Machine-learning estimates, not calculations

Calculations on NiS(11-20) (R3m) with a Ta2B(211) (I4/mcm) overlayer with estimated r2SCAN+rVV10 yield an interface separation energy of 3.4 J m-2.
With estimated r2SCAN+rVV10, we obtain for Si(111) (Fd-3m) with a SnSb2Te4(0001) (R-3m) overlayer an interface separation energy of 1.06 J m-2.